Surrogate-model predictions

* wurtzite AlN, P substituting for Al neighboring an Al vacancy: ML-predicted HSE06 association energy for neutral defects (isolated defects minus complex) 6.17 eV
* α-Al2O3 (R-3c), Zr on Al's site next to interstitial F: ML-predicted HSE06 association energy for neutral defects (isolated defects minus complex) 5.47 eV
* cubic InP (F-43m), Ti substituting for In neighboring a Mn interstitial defect: surrogate HSE06 association energy for (Ti_In-Mn_i)^+1 formed from Ti_In^+1 + Mn_i^0 (isolated defects minus complex) 0.33 eV
* ZrSiO4 (I41/amd), Ba substituting for Zr neighboring a Co interstitial defect: ML-estimated HSE06 (remark: shallow levels aren't counted) ε(-1/0) − Ev 3.77 eV
* zinc-blende SiGe (F-43m), Sn on Ge's site next to interstitial O, an ordered alloy: surrogate HSE06 association energy for neutral defects (isolated defects minus complex) 0.02 eV
* diamond-cubic Ge (Fd-3m), C on Ge's site next to Cd on Ge's site: ML-estimated HSE06 association energy for (C_Ge-Cd_Ge)^-2 formed from C_Ge^0 + Cd_Ge^-2 (isolated defects minus complex) 0.63 eV
* monoclinic ZrO2 (P21/c), Hf on Zr's site next to W on Zr's site: surrogate HSE06 (remark: shallow levels aren't counted) Ec − ε(0/+1) 1.7 eV
* HfO2 (Pca21), Fe migration by the interstitial mechanism, polar orthorhombic, charge +3: ML-r²SCAN migration barrier 2.94 eV
* 3C-SiC (F-43m), O substituting for C neighboring a Ni interstitial defect: ML-predicted HSE06 (remark: shallow levels aren't counted) Ec − ε(+1/+2) 0.67 eV
* diamond (C), substitutional Be neighboring a Mn interstitial defect: ML-estimated HSE06 (remark: shallow levels aren't counted) ε(+1/+2) − Ev 0.28 eV
* beta-Si3N4, Zn substituting for Si neighboring a N vacancy: surrogate HSE06 association energy for p-type limit, EF = Ev (isolated defects minus complex) 2.46 eV
* GaAs (F-43m), Pd migration by the interstitial mechanism, zinc-blende, charge 0: surrogate r²SCAN migration barrier 0.29 eV